Predictions of a model fitted to DFT for real and hypothetical materials (not first-principles results)

At the ML-DFT-HSE06 level, K<sub>5</sub>ScS<sub>4</sub> (Amm2) shows a predicted smallest direct band-gap energy E<sub>g</sub>,dir of 3.7 eV.
At the ML-DFT-r2SCAN level, Gd2Ge2O7 (P-4m2) shows an E<sub>coh</sub> of 6.0 eV per atom.
At the ML-DFT-r2SCAN level, Pt<sub>3</sub>Zn<sub>2</sub>Mn<sub>2</sub> (Pnnm) shows a K of 163 GPa.
According to ML-r2SCAN+rVV10, P-3m1 CaMg2Bi2(0001) on P42/nmc ZrO2(001) has a shortest interatomic distance across the interface of 2.0 angstrom.
According to ML-DFT-r2SCAN, Zr<sub>6</sub>Nb<sub>5</sub>CuGe<sub>5</sub> (I4/mmm) has a magnetisation μ<sub>0M</sub> of 0.02 T.
According to ML-DFT-r2SCAN, InTa<sub>3</sub>N<sub>6</sub> (P2<sub>1</sub>/m) has an energy separation between the two lowest conduction bands of 0.3 eV.
According to ML-DFT-r2SCAN, Nb<sub>2</sub>CrAg (P4/mmm) has a reflectivity (450 nm) of 58 %.
At the ML-r2SCAN+rVV10 level, AgPdF<sub>3</sub> (P2<sub>1</sub>/m) shows a predicted band gap with SOC of 0.7 eV.